Within an ML model of a learned potential, amorphous As72Se21Te7 is found to have a density of 4.6 g/cm³.

glassy Si–Sc–O (32.2 at.% Si, 1.3 at.% Sc and 66.4 at.% O) was studied in an ML model of a learned potential, where its density equals 2.2 g/cm³.

glassy SbSeS (atomic ratio Sb:Se:S = 21:28:51) was studied in an ML model of a learned potential, where its density equals 3.8 g/cm³.

Within an ML model of a learned potential, glassy Si–Ta–Al–O (25.1 at.% Si, 5 at.% Ta, 3 at.% Al and 67 at.% O) is found to have a density of 2.9 g/cm³.

glassy Sr–Si–Y–O–N (28.7 at.% Sr, 12.8 at.% Si, 4.1 at.% Y, 42.4 at.% O and 12 at.% N) was studied in an ML model of a learned potential, where its density equals 4.1 g/cm³.

Within an ML model of a learned potential, amorphous Si48La37Sr15 oxynitride with 13% N is found to have a density of 4.5 g/cm³.

Within an ML model of a learned potential, glassy GaGeSiTeSe (atomic ratio Ga:Ge:Si:Te:Se = 6:16:6:12:60) is found to have a density of 4.1 g/cm³.

amorphous Ge33S31Se36 was studied in an ML model of a learned potential, where its density equals 3.3 g/cm³.

glassy GeSe (atomic ratio Ge:Se = 62:38) was studied in an ML model of a learned potential, where its density equals 4.7 g/cm³.

glassy AlSbSe (atomic ratio Al:Sb:Se = 18:22:60) was studied in an ML model of a learned potential, where its density equals 4.7 g/cm³.

Within an ML model of a learned potential, glassy GaGeTe (atomic ratio Ga:Ge:Te = 7:32:61) is found to have a density of 5.3 g/cm³.

glassy GeAsSb (atomic ratio Ge:As:Sb = 41:43:16) was studied in an ML model of a learned potential, where its density equals 5.1 g/cm³.

glassy SiAsTe (atomic ratio Si:As:Te = 16:27:57) was studied in an ML model of a learned potential, where its density equals 4.8 g/cm³.

Within an ML model of a learned potential, glassy GaSbTeSe (atomic ratio Ga:Sb:Te:Se = 9:21:52:18) is found to have a density of 5.6 g/cm³.

glassy Si–Mg–La–O (20.4 at.% Si, 9.1 at.% Mg, 8.3 at.% La and 62.3 at.% O) was studied in an ML model of a learned potential, where its density equals 3.5 g/cm³.

Within an ML model of a learned potential, melt-quenched amorphous As13Ga23S64 is found to have a density of 3.0 g/cm³.

Within an ML model of a learned potential, amorphous Sb23Ge14Se29Si34 is found to have a density of 4.4 g/cm³.

Within an ML model of a learned potential, glassy Ge–Ta–O (17.1 at.% Ge, 14 at.% Ta and 69 at.% O) is found to have a density of 4.9 g/cm³.

amorphous Si34Ta31Y22Al13 oxide was studied in an ML model of a learned potential, where its density equals 4.8 g/cm³.

glassy Si–Sr–Ti–O (23.7 at.% Si, 9.5 at.% Sr, 3.3 at.% Ti and 63.5 at.% O) was studied in an ML model of a learned potential, where its density equals 3.0 g/cm³.

glassy GaGeTe (atomic ratio Ga:Ge:Te = 46:19:35) was studied in an ML model of a learned potential, where its density equals 5.1 g/cm³.

Within an ML model of a learned potential, glassy Si–Al–O–N (28.1 at.% Si, 10.4 at.% Al, 41.2 at.% O and 20.3 at.% N) is found to have a density of 2.7 g/cm³.

amorphous As49Al34Mg17 oxide was studied in an ML model of a learned potential, where its density equals 3.3 g/cm³.

glassy Si–Al–La–O (23.6 at.% Si, 7.4 at.% Al, 4.2 at.% La and 64.7 at.% O) was studied in an ML model of a learned potential, where its density equals 2.8 g/cm³.

Within an ML model of a learned potential, glassy Mg–Al–Ga–O (22.2 at.% Mg, 20.4 at.% Al, 1.8 at.% Ga and 55.6 at.% O) is found to have a density of 3.0 g/cm³.

Within an ML model of a learned potential, glassy GeSeS (atomic ratio Ge:Se:S = 20:68:12) is found to have a density of 3.7 g/cm³.

amorphous Sb28Se72 was studied in an ML model of a learned potential, where its density equals 5.0 g/cm³.

amorphous Te5Ge5S90 was studied in an ML model of a learned potential, where its density equals 2.3 g/cm³.

Within an ML model of a learned potential, glassy GeSbTeSe (atomic ratio Ge:Sb:Te:Se = 33:24:37:6) is found to have a density of 5.6 g/cm³.

Within an ML model of a learned potential, glassy Ge–O–N (36.4 at.% Ge, 45.2 at.% O and 18.4 at.% N) is found to have a density of 3.8 g/cm³.

Within an ML model of a learned potential, glassy GeTe3 is found to have a density of 5.3 g/cm³.

glassy Si–Ta–O–N (25.1 at.% Si, 8.8 at.% Ta, 53.5 at.% O and 12.5 at.% N) was studied in an ML model of a learned potential, where its density equals 3.8 g/cm³.